# Machine-learning estimates for real and hypothetical materials

When a (1 2 1) slab of olivine-type Ca$_{2}$SiS$_{4}$ is calculated with ML-DFT (r2SCAN), the ionization energy is 5.56 eV.
We ran an ML model of a learned potential on amorphous As19Si15Ga10Te39Se17 and found that its density is 4.53 g/cm³.